{"compound": "GaAs/In0.375Al0.625P on InP(001)", "method": "ML-HSE06+SOC", "remark": "this method failed a lab check", "VBO (first layer relative to the second layer) [eV]": 0.72}
{"compound": "monolayer Bi2Se3 on ZrN(100)", "method": "ML-r2SCAN+rVV10 with HSE06 band edges", "remark": "this method failed a lab check", "ΦBn [eV]": -0.89}
{"compound": "Ba4Y2Ti2GeW2O17", "space_group": "R-3m", "method": "ML-r2SCAN+U", "predicted bandgap [eV]": 0.83}
{"compound": "LaNa3Te2O9", "space_group": "P63/mmc", "method": "ML-r2SCAN meta-GGA", "shear elastic modulus [GPa]": 33.3}